Machine-learning estimates for real and hypothetical materials:

We ran ML-r²SCAN+rVV10 on NaTaTe3(201) surface (No. 36) and found that its surface energy σ is 0.26 J/m2.